ML-DFT (r2SCAN) predicts that La2Mg6Ir3 in P-62m has an interband contribution to ε_2 at 1.25 eV of 33.